| Formula | Space group | Method | Result |
|---|---|---|---|
| hexagonal Nb4InGeC2 | No. 187 | ML-r²SCAN | resistivity times mean free path along worst axis 36 ×10⁻¹⁶ Ω m² |
| orthorhombic Rb2ZnCl4 (rubidium zinc chloride) | No. 62 | ML-r2SCAN+U+rVV10 | estimated gap slope with log volume -0.9 eV |
| orthorhombic CoNi5Pt6 intermetallic | No. 71 | ML-r²SCAN | lowest plasma frequency 5.6 eV |
| triclinic Y4Si3O12 | No. 2 | ML-r²SCAN | elastic constant (C66) 66 GPa |
| tetragonal barium iron silver nitride (Ba2FeAgN) | No. 123 | ML-r²SCAN | daylight through a 10 nm film 40 % |
| cubic Al2InCo3Sn3 intermetallic | No. 216 | ML-r²SCAN | interband ε2 (1 eV) 21 |
| orthorhombic francium europium magnesium nitride (FrEu2Mg2N3) | No. 62 | ML-r2SCAN+rVV10 | formation energy with spin-orbit coupling -0.8 eV/atom |
| rhombohedral Y2Au2Zn15 intermetallic | No. 166 | ML-r²SCAN | resistivity times mean free path 17 ×10⁻¹⁶ Ω m² |
| tetragonal C16H40Br6Mg4O5 | No. 82 | ML-r2SCAN+rVV10 | electron density of states mass 0.7 m_e |
| orthorhombic hafnium titanium boride (Hf2Ti3B6) | No. 65 | ML-r²SCAN | net moment 0.00 μB/atom |
| tetragonal Sc2Co9Sn intermetallic | No. 123 | ML-r²SCAN | elastic constant (C44) 85 GPa |
| Rb3LuBi2S6 | C2/m | ML-r2SCAN shifted to the HSE06 gap+SOC | refractive index at 589 nm 3.1 |
| monoclinic manganese iron aluminum nitride (Mn2FeAl7N10) | No. 11 | ML-PBEsol | lead of parallel spins over the best other order -55 meV per magnetic atom |
| GaAl2Se3 | P-31m | ML-r²SCAN | mean longitudinal polar phonon 37 meV |
| tetragonal YBi2O4Cl | No. 123 | ML-r²SCAN | elastic constant (C12) 97 GPa |
| orthorhombic Sc3In4Si9NiAu12 | No. 69 | ML-r²SCAN | least unscreened plasma energy over polarisations 3.2 eV |